Estimated by a model fitted to DFT

Crystal & Space group & System & Method & Remark & Result \\
\hline
GaP & F-43m & S interstitial carrying total charge +2, zinc-blende & ML-estimated r2SCAN & - & migration energy 1.35 eV \\
rhombohedral YOF & - & interstitially diffusing S, q = 0 & surrogate r2SCAN & - & energy barrier for diffusion (excluding formation) 1.05 eV \\
diamond cubic Si & Fd-3m & complex of the Be interstitial and the N interstitial at nearest-neighbour separation & ML-predicted HSE06 & - & binding energy with the Fermi level at mid-gap 2.31 eV \\
alpha-quartz silica & - & substitutional magnesium impurity at the silicon site complexed with vanadium at an interstitial site & ML-estimated HSE & - & binding energy E$_b$ (positive means attraction) for neutral defects 7.41 eV \\
InGaZnO4 & P2/m & Be on the In sublattice as a nearest neighbour of the Ga_Zn substitutional defect, an ordered alloy & ML-estimated HSE06 & - & energy released by the reaction Be_In(0) + Ga_Zn(+1) → Be_In–Ga_Zn(+1) 0.12 eV \\
cubic BN & - & first-neighbour pair formed by interstitial Fe and a single Al atom replacing B & estimated HSE06 & shallow levels aren't counted & transition level above valence band (+2/+1) 1.5 eV \\
bulk 2H-WS2 & - & copper on the tungsten site beside a C_S substitution & estimated HSE06 & shallow levels aren't counted & thermodynamic 0/-1 level above the valence band 0.39 eV \\
LiTaO3 & - & Fe interstitial carrying total charge +2, rhombohedral & estimated r2SCAN & - & migration enthalpy 1.81 eV \\
c-In2O3 & - & H_i interstitial beside interstitial Cu & ML-estimated HSE06 & - & binding energy of the +3 complex -0.56 eV \\
zinc-blende GaAs & - & interstitial Ga next to Sc substituting for Ga & ML-HSE06 & - & binding energy for E_F pinned at the valence band's top 0.47 eV \\
Si3N4 & - & diffusing Al interstitials [-1], β-phase & ML-r2SCAN & - & migration barrier 0.52 eV \\
2H-AlN & - & single Na interstitial and the Cl interstitial side by side & ML-estimated HSE06 & - & binding energy, neutral complex from neutral partners 3.28 eV \\